None of the values below was calculated or measured; each is a machine-learned estimate of what the named method would yield. Some random noise has been added.

Q: What is the estimated HSE06 binding energy of the complex (positive = bound) for neutral pair from neutral constituents for Nb on Zr's site next to interstitial O in monoclinic ZrO2 (P21/c)? A: about 3.4 eV.
The estimated HSE06 number for the incremental binding energy (separate cluster and interstitial minus the combined complex, all neutral) of a single Al interstitial trapped by a single N3V defect in Ge is 4.1 eV.
In the case of Se at a site normally held by Ge placed at the Cr-on-Ge(001) interface (remark: an idealized interface), the interface segregation energy (lowest-energy interface site minus semiconductor bulk site) from estimated r2SCAN is -2.8 eV.
Here the interfacial work of separation (both surfaces relaxed, impurity retained by the one that binds it more strongly) for an overlayer of Sr(001) on ZrN(110) with 11.3 atoms of B per square nanometre at the buried interface (remark: this method has passed no lab check, and failed one on pairs that react) is given by estimated r2SCAN+rVV10 as 2.4 J/m^2.
Note that the estimated HSE06 binding energy (neutral defects, positive means attraction) for a nearest-neighbor W_Ti–Re_Sr pair in antiferrodistortive strontium titanium oxide is 1.98 eV.
Within the estimated r2SCAN approximation, the bulk-to-interface segregation energy for Mg occupying one Si site at the interface between BeAu and Si(111) (remark: an idealized interface) takes the value -1.89 eV.
With estimated r2SCAN, the relaxed work of separation (impurity left on the energetically preferred surface) for the CuAu(101)/4H-type SiC(11$\bar{2}$0) boundary decorated with C at an areal density of 6.5 nm^-2 (remark: not checked against measurements) is 1.47 J/m^2.
Question: For Co on Si's site next to interstitial Fe in diamond cubic Si (Fd-3m), what is the pair binding energy for neutral pair from neutral constituents (positive = bound) in estimated HSE06? Answer: about 1.70 eV.
The estimated r2SCAN value of the segregation energy per atom (most stable interface position minus a position inside the semiconductor) for As on a host lattice site at the junction of CuZn and Ge(001) (remark: an idealized interface) is -0.8 eV.
What does estimated HSE06 give for the E_bind (neutral pair from neutral constituents, positive = bound) of a v_O-Ruᵢ pair in tetragonal O₃SrTi (I4/mcm, no. 140)? 1.6 eV.
In this work, the binding energy (positive if they attract) (between neutral defects) for the Cl_O-Fe_Al complex in θ-aluminum oxide (C2/m) at the estimated HSE06 level is about 2.1 eV.
The estimated r2SCAN number for the segregation energy (best interface site versus semiconductor bulk, negative values favour pile-up) of the Mg-on-Si substitution placed at the a-Al$_{2}$Mg$_{2}$O$_{5}$-on-Si(001) interface (remark: an idealized interface; a learned potential made the glass) is -1.35 eV.
Estimated HSE06 | a Cu interstitial next to a Pd interstitial (Cu_i–Pd_i) in ceria (CeO2) | binding energy of the complex (positive = bound) for neutral defects | about 0.9 eV
Within estimated r2SCAN+rVV10, the work of separation (relaxed separated slabs minus the joined interface, per unit area, with the impurity on its preferred side) for TiN(001)/Mo$_{2}$C(111) with 4.8 atoms of B per square nanometre between film and substrate (remark: this method has passed no lab check, and failed one on pairs that react) comes to 2.5 J/m^2.
The table lists the estimated HSE06 binding energy of the complex (> 0 is attractive) for neutral pair from neutral constituents for a hafnium substitutional next to a fluorine interstitial in elemental silicon as 1.3 eV.
Our estimated HSE06 estimate of the complex binding energy (neutral defects, positive means attraction) for the Zr_Ga-Re_In associate in CuAu-I ordered In0.5Ga0.5As (ordered arrangement of the alloy atoms) is 0.2 eV.
